Surrogate-model predictions

[ML-HSE] hexagonal La2O3 in No. 164, silicon-chlorine pair (Si_La–Cl_i): association energy (Si_La^{•} + Cl_i^{•••} -> (Si_La-Cl_i)^{••••}, > 0 is attractive) = 0.61 eV
[ML-estimated HSE] rock salt MgO, lutetium-copper pair (Lu_Mg–Cu_i) (remark: shallow levels aren't counted): (+3/+2) level's depth below the conduction band minimum = 4.63 eV
[surrogate HSE] monoclinic ZrO2, cadmium-germanium pair (CdZr–GeZr): association energy (Cd_Zr′′ + Ge_Zr′′ -> (Cd_Zr-Ge_Zr)′′′′, > 0 is attractive) = -0.38 eV
[surrogate HSE] zinc blende AlAs in No. 216, fluorine-tungsten pair (FAs–WAl): association energy (F_As^{••} + W_Al^{•} -> (F_As-W_Al)^{•••}, > 0 is attractive) = 0.31 eV
[ML-HSE] α-quartz SiO2 in P3221, Sn on Si's site next to a vacancy of Si: association energy (neutral defects, > 0 is attractive) = 1.53 eV
[estimated HSE] InGaZnO4 in P2/m, B on In's site next to Zr on Ga's site, an ordered alloy: association energy (B_In^{•} + Zr_Ga^{•} -> (B_In-Zr_Ga)^{••}, > 0 is attractive) = 0.07 eV
[estimated HSE] wurtzite GaN, phosphorus-tantalum pair (PN–TaGa): association energy (neutral defects, > 0 is attractive) = 0.33 eV
[ML-HSE] zinc blende GaAs, oxygen-titanium pair (OAs–TiGa) (remark: shallow levels aren't counted): (+2/+1) level relative to the valence band maximum = 0.19 eV